# Values estimated by a neural network for real and hypothetical materials

We ran ML-r²SCAN on Sr2Ru2Rh3B4 in Fmmm and found that its interband ε2 at 1.5 eV is 17.2.
We ran ML-r²SCAN on Ag2AlSn in R-3m and found that its interband ε2 at 1.5 eV is 31.4.
When Sc2MnGa5 in I4/mmm is calculated with ML-r²SCAN, the interband ε2 at 1.5 eV is 34.2.
When LaRuPdB2 in F222 is calculated with ML-r²SCAN, the interband ε2 at 1.5 eV is 16.3.
When CoOs3Si4 in Im-3m is calculated with ML-r²SCAN, the interband ε2 at 1.5 eV is 10.7.
When SrNi2Sn2 in C2/m is calculated with ML-r²SCAN, the interband ε2 at 1.5 eV is 16.7.
When LaNi2Ir3 in Pmc21 is calculated with ML-r²SCAN, the interband ε2 at 1.5 eV is 42.7.
When YSc4Ir5 in P-6m2 is calculated with ML-r²SCAN, the interband ε2 at 1.5 eV is 26.3.
When LaPd2SiSb in I4mm is calculated with ML-r²SCAN, the interband ε2 at 1.5 eV is 14.2.
When NbBi3 in Pmm2 is calculated with ML-r2SCAN+rVV10, the interband ε2 at 1.5 eV is 34.6.
When Sc5AlW4 in I4/m is calculated with ML-r²SCAN, the interband ε2 at 1.5 eV is 25.8.
When Y4Zn5Si6 in Cmc21 is calculated with ML-r²SCAN, the interband ε2 at 1.5 eV is 24.3.